Approximate values: calculated results with some random noise added.

The approximate PBE0 data give the acceptor level (0/−) above Ev for a defect pair of a B atom occupying an Al lattice site and a Li atom occupying an Al lattice site (BAl–LiAl) in 2H-aluminum nitride as about 1.13 eV.
Approximate DFT (r2SCAN) upper-bound migration barrier for 3D percolation for Au migration by the vacancy mechanism in NiSi (Pnma, orthorhombic, on Ni's site, paired with a vacancy of Ni): about 2.50 eV.
The binding energy of the complex ((Fe(Ga)–S(N))⁰ formed from Fe(Ga)⁻ + S(N)⁺, > 0 is attractive) for Fe on Ga's site next to S on N's site in wurtzite GaN (P63mc), according to approximate hybrid DFT (HSE06), is 1.25 eV.
The energy of the highest saddle point for an impurity jump that approximate DFT (r2SCAN) assigns to diffusion of Si-site As via Si vacancies in fluorite-type cobalt disilicide is 2.2 eV.
According to approximate hybrid DFT (HSE06), the binding energy of the complex (EF at midgap, > 0 is attractive) for a defect pair of a vacancy on the B sublattice and interstitial H (V(B)–H(i)) in c-boron nitride equals about 6.71 eV.
Property: donor level (+/0) above Ev; system: a defect pair of a F atom occupying a S lattice site and a F atom occupying a S lattice site (FS–FS) in molybdenite (molybdenum disulphide) (P63/mmc); approximate hybrid DFT (HSE06) value: 0.48 eV.
